Machine-learning estimates, not calculations

formula, theory, remark, result
calcium(111)/scheelite-structured calcium tungstate (112) stack, surrogate r2SCAN+rVV10, this method failed a lab check: a work of adhesion's change between two substrates, interface separation energy 1.21 J/m2
P63/m Ti3Se4(10-10) on Pnma ThS2(011), surrogate r2SCAN+rVV10, this method failed a lab check: work of separation, work of separation per unit area 1.15 J/m2
cubic lead fluoride (110) deposited on orthorhombic Sr2SnS4(010), surrogate r2SCAN+rVV10, -, work of separation per unit area 0.77 J/m2
P63/mmc C(0001) on C2/m MgV2O6(001), surrogate r2SCAN+rVV10, this method failed a lab check: work of separation, work of separation per unit area 0.27 J/m2
rhombohedral RbHoS2(0001) deposited on cubic barium stannate (100), surrogate r2SCAN+rVV10, -, work of separation per unit area 0.52 J/m2
Pm-3n V3Ge(111) on R-3m RbLuS2(0001), surrogate r2SCAN+rVV10, this method failed a lab check: work of separation, work of separation per unit area 0.34 J/m2
MgCu2-type ScNi2(100) deposited on cubic iron monosilicide (100), surrogate r2SCAN+rVV10, this method failed a lab check: work of separation, work of separation per unit area 3.82 J/m2
B1 holmium arsenide (100) deposited on t-ZrO2(001), surrogate r2SCAN+rVV10, this method failed a lab check: work of separation, work of separation per unit area 0.95 J/m2
Fm-3m KBr(100) on P4/nmm BaHfN2(001), surrogate r2SCAN+rVV10, -, work of separation per unit area 0.34 J/m2
hexagonal molybdenum mononitride (11-20) deposited on cubic praseodymium nitride (100), surrogate r2SCAN+rVV10, this method failed a lab check: work of separation, work of separation per unit area 2.33 J/m2
trigonal Zr5Te6(11-20) deposited on orthorhombic Pt2Ge3(201), surrogate r2SCAN+rVV10, -, work of separation per unit area 1.92 J/m2
cubic LuPd(110) deposited on cubic FeNi3(100), surrogate r2SCAN+rVV10, -, work of separation per unit area 3.76 J/m2
pyrite copper disulfide (100) deposited on rhombohedral NaHoS2(10-14), surrogate r2SCAN+rVV10, this method failed a lab check: work of separation, work of separation per unit area 0.58 J/m2
rhombohedral nickel(II) sulfide (02-21) deposited on tetragonal CsAgO(110), surrogate r2SCAN+rVV10, this method failed a lab check: work of separation, work of separation per unit area 0.64 J/m2
aluminum(111)/Al-terminated 211 MAX-structured Ti2AlC(0001) stack, surrogate r2SCAN+rVV10, "this method has passed no lab check, and failed one on pairs that react", interface separation energy 2.07 J/m2
cubic ScPdSb(110) deposited on tetragonal Ca4Sb2O(001), surrogate r2SCAN+rVV10, -, work of separation per unit area 0.94 J/m2
B1 magnesium oxide (100) deposited on tetragonal rubidium azide (112), surrogate r2SCAN+rVV10, -, work of separation per unit area 0.48 J/m2
P42/mnm V8N(100) on Pna21 BiInO3(010), surrogate r2SCAN+rVV10, this method failed a lab check: work of separation, work of separation per unit area 3.96 J/m2
hexagonal magnesium(0001) deposited on tetragonal CuMnAs(001), surrogate r2SCAN+rVV10, -, work of separation per unit area 2.43 J/m2
hexagonal iron monostannide (10-10) deposited on tetragonal PdHg(110), surrogate r2SCAN+rVV10, -, work of separation per unit area 2.06 J/m2
Im-3m Fe(110) on Fm-3m NaBr(110), surrogate r2SCAN+rVV10, this method failed a lab check: work of separation, work of separation per unit area 0.58 J/m2
hexagonal molybdenum phosphide (10-11) deposited on tetragonal tantalum dioxide (110), surrogate r2SCAN+rVV10, -, work of separation per unit area 1.79 J/m2
hexagonal PtSb(10-11) deposited on hexagonal zirconium(10-10), surrogate r2SCAN+rVV10, -, work of separation per unit area 3.85 J/m2
P6/mmm YSi2(10-10) on Immm RbO(013), surrogate r2SCAN+rVV10, this method failed a lab check: work of separation, work of separation per unit area 0.32 J/m2